Estimates, from a fitted model

# ML-estimated dielectric constant ε_∞; ML-estimated average atomic volume [Å³]; ML-estimated Young modulus [GPa]
Cs2Ni3S4, 5.3 24.4 30.6
hexagonal AlS (aluminum monosulfide) [P63/mmc, no. 194], 5.8 21.1 52
AlTlS2, 6.0 24.1 40.5
LuSbO4, 3.82 12.15 185
SeS2 (selenium disulfide), 5.7 25.9 18.9
Fe0.43Co0.57Se, 13.1 18.24 64
K6NbTlSb4, 7.1 36.7 22.1
BaFe2B2O7, 3.75 12.00 101
Al0.7In0.3N, 4.68 11.74 253
La2MnCuO6, 6.7 11.77 152
SrMgCu2S4, 6.3 19.68 68
CsLiS2Cd, 4.29 25.5 45.1
GeSb2Se6, 11.5 27.2 32.7
MgBeSn2As4 [I-4], 10.4 24.4 78
Ti0.4Ge0.6F4, 2.07 13.71 42.1
Ho3Ge6N11, 5.3 12.93 220
CrSeCl, 7.2 21.4 46.6
MnSbSe, 12.6 22.9 60
LaLuSe3, 7.6 26.4 76
Zn2Si, 15.8 17.36 125
TeI0.1Br2.9, 5.6 34.4 16.0
Fe0.51Cu0.49Cr2S4, 11.4 17.33 101
La3MoF15, 2.40 14.61 63
rhombohedral Ge2Bi2Te4Se [R-3m, no. 166], 34.2 29.2 53
Ba4Er6S13, 5.3 26.2 84
Gd2NiSnO5, 5.4 13.55 146
Li0.91Sc0.9Zr0.09O2, 3.77 10.42 193
Ti2Mn3Cr6SnS18, 10.6 18.07 93
Al0.006In0.034Ga0.68B0.28N, 4.89 10.24 304
Mg3P0.1As1.9, 7.7 22.9 69
AlCaLaO4, 3.90 12.39 210
Li4CeP12, 9.9 18.83 76